* amorphous TaSiAlON (14.9 at.% Ta, 11.2 at.% Si, 6.9 at.% Al, 61 at.% O and 6 at.% N): ML-r2SCAN (remark: a learned potential made the glass) per-atom formation energy -2.76 eV per atom